| Formula | Space group | Case | Theory | Remark | Result |
|---|---|---|---|---|---|
| trigonal Hf2N2O | P-3m1 | nitrogen-on-oxygen antisite defect (N_O) | ML-r2SCAN with HSE06 band edges | further charges may be stable | transition level above valence band (0/-1) 0.18 eV |
| amorphous As51La33Ta16 oxide | - | - | ML-r2SCAN meta-GGA | a learned potential made the glass | formation energy -2.69 eV/atom |
| amorphous HfO2 with a NiY overlayer | - | - | ML-r2SCAN meta-GGA | a learned potential made the glass | unrelaxed work of separation 3.19 J/m² |
| rhombohedral S2Se | R-3m | - | ML-HSE06+D3 | without LO-TO splitting | highest zone-center phonon frequency 386 cm⁻¹ |
| trigonal Ag2F12Li4Tl | P3m1 | - | ML-r2SCAN meta-GGA | - | shear modulus 22.0 GPa |
| rhombohedral Cu4Ge6Pd3Pt8 | R-3m | - | ML-HSE06 hybrid DFT | - | estimated band gap 0.00 eV |
| tetragonal MgO4Zn3 | I-42m | - | ML-r2SCAN, quasi-harmonic to first order | - | mean linear thermal expansion at 300 K by r2SCAN 4.5 10⁻⁶/K |
| CaAuZnAl2 | Imm2 | - | ML-r2SCAN meta-GGA | - | bulk modulus 76 GPa |
| tetragonal Ca4O7 (110) | P4mm | - | ML-r2SCAN meta-GGA | - | surface energy 0.74 J/m² |
| MgSnO | Pmmm | - | ML-r2SCAN meta-GGA | - | resistivity at 300 K 16.6 μΩ cm |
| tetragonal AcFO3Sr2 (001) | P4/nmm | - | ML-r2SCAN meta-GGA | - | ionization potential 4.07 eV |
| tetragonal SeSr5Tl (112) | P4/mmm | - | ML-r2SCAN meta-GGA | - | surface energy 0.42 J/m² |
| cubic Cr4NbTa (110) | F-43m | - | ML-r2SCAN meta-GGA | - | work function 4.28 eV |
| W (110)–ML SnSe2 interface | - | - | ML-r2SCAN+rVV10 with HSE06 band edges | this method failed a lab check | electron barrier 0.50 eV |
| Bi2Mo3O12 | P21/c | N on O's site | ML-r2SCAN with HSE06 band edges | further charges may be stable | transition level above valence band (0/-1) 1.25 eV |
| Nb3In on an AlN (0001) substrate | - | - | ML-r2SCAN with HSE06 band edges | this method failed a lab check | electron barrier 2.50 eV |
| a-Al0.52Si0.48O1.4N0.23 | - | - | an ML model of a learned potential | - | density 2.66 g/cm³ |
| Na2Te (110) (Fm-3m) grown on Dy2O3 (110) (Ia-3) | - | - | ML-r2SCAN+rVV10 with HSE06 band edges | 4f levels left out | valence offset (film less substrate) 1.74 eV |
| RhTe on a Si (111) substrate, with interfacial Te | - | - | ML-r2SCAN with HSE06 band edges | this method failed a lab check | electron barrier 0.33 eV |
| film of amorphous Ga0.9Ge0.1Se1.55 on GaN | - | - | ML-r2SCAN with hybrid band edges | a learned potential made the glass; this method failed a lab check | electron barrier 0.89 eV |
| Mg3Al6Tl3CuO14 | P21/c | - | ML-r2SCAN+U | without LO-TO splitting | highest zone-center phonon frequency 935 cm⁻¹ |
| TiSi (210) (Pnma)/Ag2BaGeS4 (110) (I-42m) interface | - | - | ML-r2SCAN+rVV10 | this method failed a lab check | work of separation 1.13 J/m² |
| orthorhombic AgO3Po | Pbcm | - | ML-HSE06 hybrid DFT | - | electronic permittivity 7.49 |
| monoclinic C4ScTa5 | C2/m | - | ML-r2SCAN meta-GGA | - | formation energy -0.68 eV per atom |
| a-Ca68N22Ta10 (mass density 2.341 g cm⁻³) | - | - | ML-r2SCAN+rVV10 | a learned potential made the glass | Young's modulus 36.1 GPa |
| monoclinic Au2Ca8Pd | C2/m | - | ML-r2SCAN meta-GGA | - | plasma frequency 2.82 eV |
| monoclinic Ag2EuS4Si | P2_1 | - | ML-r2SCAN+rVV10 | - | mean lattice thermal conductivity with one isotope of each element at 300 K by the Boltzmann equation in r2SCAN 0.64 W/(m K) |
| tetragonal Hg6Ni4Sr | I-42m | - | ML-r2SCAN meta-GGA | - | shear modulus 24.9 GPa |
| WB (110)–Al3Sc (111) interface | - | - | ML-r2SCAN+rVV10 | this method failed a lab check | work of separation 3.03 J/m² |
| rhombohedral F8MgNi2Sr | R-3c | - | ML-r2SCAN+U | without LO-TO splitting | highest zone-center phonon frequency 527 cm⁻¹ |
| PbTe (100) (Fm-3m) grown on BaTiO3 (100) (P4mm), coincidence cell 2 | - | - | ML-r2SCAN+rVV10 with HSE06 band edges | - | valence offset (film less substrate) 2.82 eV |
| triclinic Cs2Cu8Mg12P15Rb3 | P1 | - | ML-r2SCAN+rVV10 | - | bulk modulus 48.6 GPa |